Approximate values: calculated results with some random noise added.

The energy at the Ga site in bulk In0.25Ga0.75As relative to the main interface site for Ga- or In-site Si at the In0.25Ga0.75As-on-GaAs(001) interface (impurity sheet density 1.56×10¹⁴ cm⁻²), according to approximate HSE06 hybrid DFT, is about -0.04 eV.
In approximate HSE06 hybrid DFT, the energy at the In site in bulk In0.5Al0.5As relative to the main interface site associated with Al- or In-site Ge at the In0.5Al0.5As-on-InP(001) interface (impurity sheet density 1.43×10¹⁴ cm⁻²) is about 0.0 eV.
The value we adopt for the approximate r2SCAN meta-GGA energy of the substitutional solute deep inside the Ge region, relative to the primary interface site of nitrogen substituted for germanium or silicon at the interface of Ge grown on Si(111) (impurity sheet density 1.95×10¹⁴ cm⁻²) (remark: another sort of site lies lower) is 0.52 eV.
Going by approximate r2SCAN meta-GGA, the energy of an interstitial in bulk Si0.75Ge0.25 relative to the main interface site for N_Ge or N_Si at the interface between Si and the Si0.75Ge0.25(001) substrate (impurity sheet density 1.66×10¹⁴ cm⁻²) (remark: another sort of site lies lower; the alloy is an ordered stand-in; a nearly equal site gives another shift) should be about -0.4 eV.
With exchange and correlation described by approximate HSE06 hybrid DFT, the ΔE (substituting for Si in Si0.5Ge0.5 atomic layer 2, relative to the main interface site) for beryllium substituted for germanium or silicon at the interface of Si0.5Ge0.5 grown on Si(111) (impurity sheet density 1.95×10¹⁴ cm⁻²) (remark: the alloy is an ordered stand-in) is 0.0 eV.
If you need the energy at the As site in bulk GaAs relative to the main interface site for substitutional Se on the As site at the AlAs/GaAs(001) interface (impurity sheet density 1.56×10¹⁴ cm⁻²), approximate r2SCAN meta-GGA gives 0.08 eV.
Turning to substitutional Sb on the N site at the Al0.25Ga0.75N/GaN(0001) interface (impurity sheet density 2.85×10¹⁴ cm⁻²), the approximate HSE06 hybrid DFT energy difference ΔE when replacing N in the fourth GaN atomic layer, measured from the main interface site amounts to about 0.0 eV.
Note that the approximate r2SCAN meta-GGA energy on the Ge site in the third Si0.75Ge0.25 atomic layer relative to the main interface site for As in place of Ge or Si at the interface of Si on Si0.75Ge0.25(001) (1.66×10¹⁴ per cm²) (remark: the alloy is an ordered stand-in) is about 0.0 eV.
Note on interstitial copper at the interface of germanium grown on (001)-oriented silicon (impurity sheet density 1.69×10¹⁴ cm⁻²) (remark: another sort of site lies lower): interstitial energy in the silicon interior with respect to the main interface site with approximate HSE06 hybrid DFT is about 0.0 eV.
Here the energy on the As site in the third GaAs atomic layer relative to the main interface site for As- or P-site N at the In0.5Ga0.5P-on-GaAs(001) interface (impurity sheet density 1.56×10¹⁴ cm⁻²) is given by approximate r2SCAN meta-GGA as about 0.3 eV.
In the case of Cd in place of Al, Ga or In at the interface of In0.5Al0.5P on In0.5Ga0.5P(001) (1.55×10¹⁴ per cm²), the energy at the Al site in bulk In0.5Al0.5P relative to the main interface site from approximate r2SCAN meta-GGA is 0.10 eV.
The approximate HSE06 hybrid DFT functional places the ΔE (substituting for P in In0.5Al0.5P atomic layer 2, relative to the main interface site) for O in place of P at the interface of In0.5Al0.5P on In0.5Ga0.5P(001) (1.55×10¹⁴ per cm²) at -0.04 eV.
Result for Ga- or In-site Mn at the In0.5Ga0.5P-on-GaAs(001) interface (impurity sheet density 1.56×10¹⁴ cm⁻²), approximate r2SCAN meta-GGA level, energy at the Ga site in bulk In0.5Ga0.5P relative to the main interface site: 0.1 eV.
For arsenic substituted for germanium or silicon at the interface of Si0.5Ge0.5 grown on Si(001) (impurity sheet density 1.69×10¹⁴ cm⁻²) (remark: the alloy is an ordered stand-in), the energy at the Ge site in bulk Si0.5Ge0.5 relative to the main interface site expected from approximate HSE06 hybrid DFT is 0.03 eV.
In the approximate r2SCAN meta-GGA description of Al- or Ga-site Mn at the AlN-on-GaN(0001) interface (impurity sheet density 2.85×10¹⁴ cm⁻²) (remark: a nearly equal site gives another shift), the energy at the Ga site in bulk GaN relative to the main interface site is about -0.02 eV.
Within the approximate HSE06 hybrid DFT approximation, the energy on the In site in the third InP atomic layer relative to the main interface site for Ga- or In-site B at the In0.5Ga0.5As-on-InP(001) interface (impurity sheet density 1.43×10¹⁴ cm⁻²) takes the value about 0.01 eV.
